{"formula": "O9Sr2V3", "sg": "P2_1", "xc": "ML-PBEsol+U", "max. shear d coefficient [pC/N]": 8}
{"formula": "GeP3RbSiSn", "sg": "P2_12_12_1", "xc": "ML-r²SCAN", "max. shear d coefficient [pC/N]": 6}
{"formula": "AlO6RhZn3", "sg": "R3m", "xc": "ML-r²SCAN", "max. shear d coefficient [pC/N]": 2.6}
{"formula": "Ba4F14Zn3", "sg": "P-62m", "xc": "ML-r²SCAN", "max. shear d coefficient [pC/N]": 12}
{"formula": "GaLa3NiS7", "sg": "P6_3", "xc": "ML-r2SCAN and HSE06", "max. shear d coefficient [pC/N]": 41}
{"formula": "Sr3CaNb2O9", "sg": "Aem2", "xc": "ML-r²SCAN", "max. shear d coefficient [pC/N]": 15}
{"formula": "O24Sn3V6W", "sg": "R3", "xc": "ML-r²SCAN", "max. shear d coefficient [pC/N]": 8}
{"formula": "FGaO4PRb", "sg": "Cc", "xc": "ML-r²SCAN", "max. shear d coefficient [pC/N]": 5}